amorphous Ta53Ni33Si14 was studied in ML-DFT (r2SCAN) (remark: a learned potential made the glass), where its energy of formation equals -0.19 eV/atom.
Within ML-DFT (r2SCAN), Zr6Cr4GaTe2Se6 (Cmmm, No. 65) is found to have a bulk modulus K of 74 GPa.
glassy Si40Te36Ge24 was studied in ML-r2SCAN+rVV10 (remark: a learned potential made the glass), where its energy of formation equals 0.12 eV/atom.
a Cd(10-10) contact to PtSe2 monolayer was studied in ML-r2SCAN+rVV10, where its unrelaxed work of adhesion equals 0.50 J/m².
La8Ni3Rh21Se26 (F-43m, No. 216) was studied in ML-DFT (r2SCAN), where its formation enthalpy equals -0.95 eV/atom.
Within ML-r2SCAN+U, FeCo2V3O12 (C2/m, No. 12) is found to have a formation enthalpy of -1.87 eV/atom.
Fm-3m SnTe(100) on Pm-3m BaZrO3(100) was studied in ML-r2SCAN+rVV10 (remark: this method failed a lab check), where its W_sep equals 0.65 J/m².
Within ML-r2SCAN+rVV10, glassy B2O3-doped HfO2 (3.6 mol% B2O3) (remark: a learned potential made the glass) is found to have a volumetric mass density of 9.16 g cm⁻³.
Within ML-r2SCAN+rVV10, Sn3Mg7 (P1, No. 1) is found to have an estimated band gap of 0.00 eV.
Within ML-DFT (r2SCAN), PbAl2O(BO3)2 (Pbca, No. 61) is found to have a bulk modulus K of 64 GPa.
Ag3Sn on AlP(110) was studied in ML-r2SCAN with HSE06 band edges (remark: this method failed a lab check), where its Φ_Bn equals 0.97 eV.
Within ML-DFT (r2SCAN), Ca9Mg8Zn3Se6S14 (P-3m1, No. 164) is found to have a high-frequency dielectric constant ε_∞ (r2SCAN) of 5.08.
Within ML-DFT (r2SCAN), CaHfV2W2 (C2/m, No. 12) (remark: without LO-TO splitting) is found to have a highest phonon wavenumber at q = 0 (without LO–TO splitting) of 294 cm⁻¹.
glassy GeO2-B2O3-BaO (molar ratio 73:12.4:14.6) was studied in ML-r2SCAN+rVV10 (remark: a learned potential made the glass), where its volumetric mass density equals 3.91 g cm⁻³.
The B_{C} defect in RbAuC2 (P4/mmm, No. 123) was studied in ML-r2SCAN with HSE06 band edges (remark: further charges may be stable), where its trap level E_t − E_v (-1/0) equals 1.63 eV.
InAs0.125P0.875/GaAs on GaSb(001) was studied in ML-HSE06 + spin-orbit coupling (remark: this method failed a lab check), where its band offset VBM(first layer) − VBM(second layer) equals -0.52 eV.
A neutral Se vacancy in CuV2Se6 (C2/m) (Se-rich) was studied in ML-DFT (r2SCAN), where its energy of formation equals 0.81 eV.
CuFe3O6 (Ia-3) was studied in ML-r2SCAN+U, where its bulk modulus K equals 196 GPa.
Within ML-r2SCAN+rVV10, amorphous In39Ag32Ga29 oxide (remark: a learned potential made the glass) is found to have an energy of formation of -1.58 eV/atom.
a Pt3Sn(111) contact to ZrSe2 monolayer was studied in ML-r2SCAN+rVV10 with HSE06 band edges (remark: this method failed a lab check), where its Φ_Bn equals 0.33 eV.
Within ML-DFT (r2SCAN), the (010) surface of AgZn2AlO4 (Pmn21) is found to have a surface energy of 0.90 J/m².
Y4Ru4O13F (Imm2, No. 44) was studied in ML-DFT (r2SCAN), where its formation enthalpy equals -2.49 eV/atom.
Within ML-DFT (r2SCAN), SrPd4Si4 (I4/m, No. 87) is found to have a plasma frequency of 2.50 eV.
Within ML-r2SCAN+rVV10 with HSE06 band edges, the TiN(001)–CaWO4(001) (scheelite structure) interface is found to have a Φ_Bn of 0.58 eV.